Rough figures, taken from calculations and perturbed at random.

The short answer is that the approximate DFT-r2SCAN segregation energy (from the interior of AlN) for Sn substituting for Al or Ga at the AlN/GaN(0001) interface (0.71 x 10^14 cm^-2) is -0.01 eV.
If approximate DFT-r2SCAN is used for Ca on Hf's site next to Si on Hf's site in monoclinic HfO2 (P21/c) (remark: the host may rearrange around Ca_Hf–Si_Hf(0)), the resulting metastable transition level above valence band (0/-1) is about 0.3 eV.
Within approximate DFT-r2SCAN, the lowest energy found relative to the nearest pair (charge +2, 3.53 Å apart) for a Sn dopant on a Ga site paired with a F dopant on an O site in monoclinic Ga2O3 comes to -0.40 eV.
The segregation energy at the deepest site obtained with approximate DFT-r2SCAN for O solute in Ti at 700 K is about 0.31 eV.
Evaluating the valence offset (film less substrate) for I4/mmm Bi2O2Te(103) on Pnma Sb2Se3(101) with approximate r2SCAN+rVV10 with HSE06 band edges gives about 0.28 eV.
The transition level above valence band (-2/-4) obtained with approximate DFT-r2SCAN for a Si vacancy paired with a Hf dopant on a Si site in beta-Si3N4 (remark: the host may rearrange around Hf_Si–v_Si(-2); Hf_Si–v_Si(-4) may not be converged; Hf_Si–v_Si can rearrange into a lower defect) is 2.5 eV.
Method: approximate r2SCAN+rVV10 with HSE06 band edges; property: hole barrier from the lower sheet into the upper; structure: a TiNBr/ZrNBr van der Waals heterostructure (remark: this method failed a lab check: barrier for holes); value: about -0.06 eV.
When a PtSTe/MoTeS van der Waals heterostructure (remark: this method failed a lab check: barrier for holes) is treated with approximate r2SCAN+rVV10 with HSE06 band edges, the hole barrier from the lower sheet into the upper is about -1.0 eV.
For reference, the approximate DFT-r2SCAN free energy of segregation to grain boundaries for H solute in Ir at 550 K is -0.68 eV.
Question: For sample 3 of the Si/amorphous Ni0.50Si0.50 junction with Si replaced by C at site 3 of the film (neighbour shell of 3 Ni and 2 Si), what is the segregation energy from the bulk in approximate r2SCAN (VASP, relaxed)? Answer: 1.0 eV.
If you need the shift of the electron barrier for B for Ge in plane 4 (site 3, with 2 Ge and 2 Si as neighbours) at a contact of amorphous Ti0.50(Si,Ge)0.50 on Si0.5Ge0.5, sample 1, approximate r2SCAN (Ansatz, unrelaxed, k points: 4) gives about 0.8 eV.
Modelling Fm-3m HfN(100) on Pm-3m HoRh(100) with approximate r2SCAN+rVV10, one finds that the work of separation is about 3.56 J/m².
Note that the approximate DFT-HSE06 binding energy (positive if they attract) (Fermi level at mid-gap) for a Li dopant on a Zn site paired with an In dopant on a Zn site in cubic ZnSe is 0.6 eV.
Here the unrelaxed work of separation for crystalline W3MoC4/Al2O3, with 4.5 O/nm² at the interface (remark: a learned potential made the glass) is given by approximate DFT-r2SCAN as about 2.4 J/m².
